Estimates, from a fitted model

# ML-estimated highest phonon frequency [THz]; ML-estimated Debye temperature [kelvin]; ML-estimated coefficient of thermal conductivity [W m⁻¹ K⁻¹]
Cd$_{0.82}$Co$_{0.18}$S is 9.62, 230, 2.74
Mg2FeI6 is 7.86, 140, 1.25
RbNaZn2O3 is 19.2, 350, 2.09
Fe2W3O12 is 30.1, 320, 3.64
CoZnLu$_2$N$_6$ is 28.8, 390, 6.1
NaRbTeC$_2$ is 40.9, 190, 1.71
rhombohedral Sn$_2$KAs$_2$ (R$\bar{3}$m) is 6.62, 210, 4.57
WPdSrO$_6$ is 23.1, 340, 3.77
MgBa$_2$SeO$_6$ is 21.9, 470, 3.75
TiAs$_2$ is 9.32, 440, 5.9
Sb$_2$TeO$_6$ is 23.8, 310, 2.56
PrCuSi$_{0.7}$Ge$_{1.3}$ is 9.54, 360, 18.2
BaCo is 7.87, 130, 2.07
Ni$_3$Se$_{1.92}$Te$_{0.08}$ is 8.02, 320, 18.8
NiRb$_3$O$_2$ is 15.6, 180, 1.15
ScP$_5$ is 15.2, 460, 6.4
As$_8$Pb$_7$S$_{19}$ is 11.1, 190, 0.78
tetragonal SrGe$_2$P$_2$ (P4$_2$mc) is 10.7, 340, 3.33
CuAl$_{0.05}$Cr$_{0.95}$O$_2$ is 21.7, 460, 4.68
NdDySi is 7.34, 260, 4.62
FeRbC$_2$O$_6$ is 44.5, 370, 3.44
MoGe$_2$O$_5$ is 26.3, 400, 4.74
cubic Sn$_{0.5}$Pb$_{0.5}$Se (Fm$\bar{3}$m) is 1.34, 180, 1.63
ordered PtSe$_{0.5}$S$_{1.5}$ is 10.2, 240, 23.1
CsAlGe2O6 (I41/acd) is 29.8, 370, 2.55
CsGdAs4O12 is 28.9, 310, 2.59
MoMgBa$_2$S$_6$ is 13.7, 280, 0.95
KAl0.6Fe0.4O2 (R-3m) is 24.2, 420, 3.14
In$_{0.39}$Ga$_{0.61}$As is 7.83, 290, 8.7
LaCl$_3$O$_{12}$ is 36.5, 290, 2.11
Cu$_2$Mn$_2$BaSe$_5$S$_2$ is 10.1, 220, 1.08
trigonal Ta$_2$Pd$_4$O$_9$ (P$\bar{3}$c1) is 23.5, 360, 6.0